ML estimates for real and hypothetical materials (not first-principles results)

crystal; symmetry; functional; B0 [GPa]
ZnIn5O8; F-43m; ML-r²SCAN+rVV10; 158